Properties predicted by machine learning (not first-principles results)

| crystal | functional | free energy of segregation to grain boundaries [eV] |
|---|---|---|
| Au alloyed with H (T = 600 K) | ML-r2SCAN meta-GGA | -0.13 |
| lanthanum in hexagonal close-packed cobalt at 600 K | ML-r2SCAN meta-GGA | -1.81 |
| Cu alloyed with Bi (T = 900 K) | ML-r2SCAN meta-GGA | -1.00 |
| Au in Cu at 550 K | ML-r2SCAN meta-GGA | -0.33 |
| Ti alloyed with N (T = 700 K) | ML-r2SCAN meta-GGA | -0.05 |
| Ir alloyed with Cr (T = 900 K) | ML-r2SCAN meta-GGA | -0.10 |
| Cu alloyed with In (T = 900 K) | ML-r2SCAN meta-GGA | -0.54 |
| Br in Ru at 400 K | ML-r2SCAN meta-GGA | -1.63 |
| Ir alloyed with K (T = 500 K) | ML-r2SCAN meta-GGA | -2.13 |
| Al alloyed with B (T = 700 K) | ML-r2SCAN meta-GGA | -0.78 |
| Ru alloyed with Mg (T = 600 K) | ML-r2SCAN meta-GGA | -0.58 |
| Ir alloyed with F (T = 600 K) | ML-r2SCAN meta-GGA | -1.54 |